Ti5Nb6Zn3Ir27 in P-4, tetragonal by ML-r2SCAN => estimated band gap 0.00 eV
La3O4At in P4/mmm, tetragonal, At-site vacancy (VAt) by ML-HSE06 (remark: further charges may be stable) => transition level above valence band (0/-1) 3.69 eV